Neural-network predictions for known or invented materials (not first-principles results).

ZrNF (space group P21/c, no. 14), (100) facet / ML-r2SCAN+rVV10 / IP 6.5 eV
Na2GeS3 (space group P21/c, no. 14), (100) facet / ML-r2SCAN+rVV10 / IP 5.3 eV
PbHfSiO5 (space group P-1), (010) surface / ML-r²SCAN / IP 6.6 eV
CdPtO3 (space group Pnma, no. 62), (210) facet / ML-r²SCAN / IP 6.0 eV
SrAg2Te2 (space group Pnma, no. 62), (210) facet / ML-r²SCAN / IP 4.8 eV
Fe2HfGe (space group Fm-3m), (111) surface / ML-r²SCAN / IP 4.0 eV
Y3Cd3Fe9Ni9O32 (space group Cc, no. 9), (100) facet / ML-r²SCAN / IP 4.8 eV
PdSi64 (space group P-43m), (110) surface / ML-r2SCAN+rVV10 / IP 5.1 eV